Output of a DFT surrogate for materials that may not exist:

formula & theory & remark & Vt shift [V] \\
\hline
a-SiO₂/a-HfO₂ (oxide layer: 75% Ta + 25% Ag) & ML-DFT-r2SCAN & a learned potential made the glass; this method failed a lab check; the HfO2 is largely crystalline & -0.496 \\
a-SiO₂/a-HfO₂ (oxide layer: 50% Dy + 50% Mo) & ML-DFT-r2SCAN & a learned potential made the glass; this method failed a lab check; the HfO2 is largely crystalline & -0.237 \\
a-SiO₂/a-HfO₂ (oxide layer: 75% Na + 25% Mo) & ML-DFT-r2SCAN & a learned potential made the glass; this method failed a lab check; the HfO2 is largely crystalline & -1.397 \\
a-SiO₂/a-HfO₂ (oxide layer: 50% Ga + 50% Th) & ML-DFT-r2SCAN & a learned potential made the glass; this method failed a lab check; the HfO2 is largely crystalline & -0.144 \\
a-SiO₂/a-HfO₂ (oxide layer: 50% La + 50% Gd) & ML-DFT-r2SCAN & a learned potential made the glass; this method failed a lab check; the HfO2 is largely crystalline & -0.564 \\
a-SiO₂/a-HfO₂ (oxide layer: 75% Ti + 25% Ca) & ML-DFT-r2SCAN & a learned potential made the glass; this method failed a lab check; the HfO2 is largely crystalline & -0.266 \\
amorphous SiO2/HfO2 with an oxide layer of 75% Cs and 25% Sr & ML-DFT-r2SCAN & a learned potential made the glass; this method failed a lab check; the HfO2 is largely crystalline & -2.056 \\
a-SiO₂/a-HfO₂ (oxide layer: 50% Sm + 50% Ho) & ML-DFT-r2SCAN & a learned potential made the glass; this method failed a lab check; the HfO2 is largely crystalline & -0.422 \\
a-SiO₂/a-HfO₂ (oxide layer: 50% Sr + 50% V) & ML-DFT-r2SCAN & a learned potential made the glass; this method failed a lab check; the HfO2 is largely crystalline & -0.622 \\
a-SiO₂/a-HfO₂ (oxide layer: 50% Tb + 50% Po) & ML-DFT-r2SCAN & a learned potential made the glass; this method failed a lab check; the HfO2 is largely crystalline & -0.727 \\
amorphous SiO2/HfO2 with an oxide layer of 75% Tb and 25% Na & ML-DFT-r2SCAN & a learned potential made the glass; this method failed a lab check; the HfO2 is largely crystalline & -0.822 \\
amorphous SiO₂/HfO₂ with a mixed-oxide dipole layer (50% Al, 50% Ti, 10.9×10¹⁴ cations/cm²) & ML-DFT-r2SCAN & a learned potential made the glass; this method failed a lab check; the HfO2 is largely crystalline & 0.081 \\
a-SiO₂/a-HfO₂ (oxide layer: 50% Ga + 50% La) & ML-DFT-r2SCAN & a learned potential made the glass; this method failed a lab check; the HfO2 is largely crystalline & -0.357 \\
a-SiO₂/a-HfO₂ (oxide layer: 50% Si + 50% Zr) & ML-DFT-r2SCAN & a learned potential made the glass; this method failed a lab check; the HfO2 is largely crystalline & -0.127 \\
a-SiO₂/a-HfO₂ (oxide layer: 75% K + 25% Zr) & ML-DFT-r2SCAN & a learned potential made the glass; this method failed a lab check; the HfO2 is largely crystalline & -1.565 \\
a-SiO₂/a-HfO₂ (oxide layer: 75% Ac + 25% Tc) & ML-DFT-r2SCAN & a learned potential made the glass; this method failed a lab check; the HfO2 is largely crystalline & -0.553 \\